Crystal  Method  Energy per unit area to separate the interface into unrelaxed slabs [J/m²]
monolayer SnO on Sb(0001)  ML-r2SCAN+rVV10  0.2
1L phosphorene in contact with Ta2Se  ML-r2SCAN+rVV10  0.4
1L MoSi2N4 in contact with RuO2(110)  ML-r2SCAN+rVV10  0.4
1L GeSe in contact with NbN(100)  ML-r2SCAN+rVV10  1.6
1L HfS2 in contact with In(101)  ML-r2SCAN+rVV10  0.5
monolayer SnSe on graphite  ML-r2SCAN+rVV10  0.3
1L ZrSe2 in contact with Ti(0001)  ML-r2SCAN+rVV10  2.6
1L MoSSe (Se side down) in contact with Sn(101)  ML-r2SCAN+rVV10  0.4
monolayer TiS3 on Hf(0001)  ML-r2SCAN+rVV10  6.5
1L SnSe in contact with Pt(111)  ML-r2SCAN+rVV10  1.9
1L Bi2Se3 in contact with Pd(100)  ML-r2SCAN+rVV10  2.3
1L GaTe in contact with graphite  ML-r2SCAN+rVV10  0.3
1L WSSe (Se side down) in contact with PdBi2  ML-r2SCAN+rVV10  0.3
monolayer MoSSe (S side down) on Y(0001)  ML-r2SCAN+rVV10  2.5
1L InSe in contact with Os(10-10)  ML-r2SCAN+rVV10  3.6
1L SnS2 in contact with V(110)  ML-r2SCAN+rVV10  8.3